These calculated values have been blurred a little, so none is exact

A nearest-neighbor pair of a Lu atom occupying a Hf site and Ba substituting for Hf in m-HfO2 was studied in approximate HSE06, where its charge-conserving binding energy for Ba_Hf(-2) + Lu_Hf(-1) → Ba_Hf–Lu_Hf(-3) equals -0.13 eV. P on Si's site next to interstitial F in α-quartz SiO2 was studied in approximate HSE06 (remark: P_Si–F_i(0) is lower with its parts further apart; the host may rearrange around P_Si–F_i(-2)), where its energy of the 0/-2 transition above the valence band top equals 5.76 eV. Lithium in place of one gallium atom beside carbon at a gallium site in wurtzite GaN was studied in approximate HSE06 (remark: the host may rearrange around C_Ga–Li_Ga(+2)), where its association energy for C_Ga(+2) + Li_Ga(0) → C_Ga–Li_Ga(+2) equals 1.31 eV. Within approximate HSE06, Mg on Al's site next to interstitial H in α-Al2O3 (space group R-3c) is found to have an association energy for Mg_Al(-1) + H_i(+1) → Mg_Al–H_i(0) of 0.57 eV.